* Sr2PrInTe5 (Amm2): ML-r²SCAN+rVV10 mean lattice thermal conductivity with one isotope of each element at 300 K by the Boltzmann equation in r2SCAN 0.89 W/(m K)
* rhombohedral C26H24N2O6 (R3m, #160): ML-r²SCAN+rVV10 mean electron mass 7.4 m_e
* monoclinic Cr3TiNbO9(10-1) surface (P2_1, #4): ML-r2SCAN meta-GGA ionization energy 5.77 eV
* monoclinic Ba4Nb25O40 (P2/m, #10): ML-r2SCAN meta-GGA shear modulus 93 GPa
* monoclinic Nb3SiMoP6O27 (P2_1, #4): ML-HSE06 hybrid DFT electronic permittivity 3.08
* B–Si–O–N glass (28.6 at.% B, 10.6 at.% Si, 54.1 at.% O and 6.7 at.% N): ML-r²SCAN+rVV10 (remark: a learned potential made the glass) formation energy -2.43 eV/atom
* ScPd2Ba (Fm-3m), neutral Ba vacancy, Ba-rich: ML-r2SCAN meta-GGA defect formation energy 1.25 eV
* SmCu5Ni2Pt2Pb2 (Cmcm): ML-r2SCAN meta-GGA energy of formation -0.24 eV/atom
* Si–Al–O–N glass (34 at.% Si, 2.6 at.% Al, 47 at.% O and 16.5 at.% N): ML-r2SCAN meta-GGA (remark: a learned potential made the glass) formation energy -2.34 eV/atom
* CaVN2 (R-3m), neutral N vacancy, N-rich: ML-r2SCAN meta-GGA defect formation energy 1.52 eV
* Ti21.9Nb7.2La3.6O67.3 glass: ML-r²SCAN+rVV10 (remark: a learned potential made the glass) density 4.46 g/cm³
* GeSiAsS glass (atomic ratio Ge:Si:As:S = 12:28:14:46): an ML model of a learned potential density 2.44 g/cm³
* Si–Ga–O–N glass (37.7 at.% Si, 1.2 at.% Ga, 29.4 at.% O and 31.8 at.% N): ML-r²SCAN+rVV10 (remark: a learned potential made the glass) density 2.80 g/cm³
* fcc Cu(100)/cubic ScN(100): ML-r²SCAN+rVV10 with HSE06 band edges (remark: this method failed a lab check) electron barrier -0.03 eV
* monoclinic CeUBr2Cl4(010) surface (Pm, #6): ML-r²SCAN+U+rVV10 surface energy 0.30 J/m2
* interface between K(110) and Hf-terminated SrHfO3(010) (orthorhombic perovskite structure): ML-r²SCAN+rVV10 with HSE06 band edges electron barrier 0.78 eV